A fitted model's guesses (not simulated directly)

SbVO4 (1 0 1) (I41/a), from the bulk band edges; ML-hybrid DFT (HSE06); ionization potential (IP): 6.45 eV
38.7Y2O3-22.6Al2O3-38.7HfO2 glass (mol%); ML-DFT (r2SCAN) (remark: a learned potential made the glass); static relative permittivity εr: 16.4